Surrogate-model predictions

## monoclinic hafnium(IV) oxide, lutetium on the hafnium site adjacent to carbon on the hafnium site
ML-estimated hybrid DFT (HSE06) results
binding energy (positive if they attract) (C_Hf(+2) + Lu_Hf(0) → C_Hf–Lu_Hf(+2)): 1.12 eV

## alpha-aluminum(III) oxide in R-3c, No. 167, tantalum on the aluminum site adjacent to niobium on the aluminum site
ML-predicted hybrid DFT (HSE06) results
remark: shallow levels aren't counted
transition level above valence band (+4/+3): 2.87 eV

## 4H-SiC in P63mc, interstitial F next to interstitial Fe
estimated hybrid DFT (HSE06) results
binding energy (positive if they attract) (between neutral defects): 3.09 eV

## diamond cubic elemental silicon in Fd-3m, No. 227, silicon self-interstitial adjacent to the silicon self-interstitial
estimated hybrid DFT (HSE06) results
binding energy (positive if they attract) (between neutral defects): 3.64 eV